Q: What does ML-r²SCAN give for a-ZrO$_2$ with a WRu metal gate, interfacial oxygen 7 nm⁻² (remark: a learned potential made the glass; this method failed a lab check)?
A: The WF_eff is 4.79 eV.

Task: estimate the ML-r²SCAN result for TiCr on amorphous SiO2 (remark: a learned potential made the glass; this method failed a lab check).
Answer: WF_eff 3.71 eV

Task: estimate the ML-r²SCAN result for a-ZrO$_2$ with a crystalline Mo$_3$WC$_4$ metal gate, interfacial oxygen 2 nm⁻² (remark: a learned potential made the glass; this method failed a lab check).
Answer: WF_eff 4.52 eV

Q: What does ML-r²SCAN give for a-Al$_2$O$_3$ with a largely disordered Ti$_3$Tl metal gate (remark: a learned potential made the glass; this method failed a lab check)?
A: The WF_eff is 3.74 eV.

Task: estimate the ML-r²SCAN result for a-Al$_2$O$_3$ with a Si$_3$Sn metal gate (remark: a learned potential made the glass; this method failed a lab check).
Answer: WF_eff 4.12 eV

Task: estimate the ML-r²SCAN result for a-ZrO$_2$ with a largely disordered Zn$_3$Ir metal gate (remark: a learned potential made the glass; this method failed a lab check).
Answer: WF_eff 3.98 eV

Q: What does ML-r²SCAN give for HfMo on amorphous Al2O3 with 2 O/nm² between them (remark: a learned potential made the glass; this method failed a lab check)?
A: The WF_eff is 3.79 eV.

Task: estimate the ML-r²SCAN result for crystalline W3MgN4 on amorphous Al2O3 with 7 O/nm² between them (remark: a learned potential made the glass; this method failed a lab check).
Answer: WF_eff 5.32 eV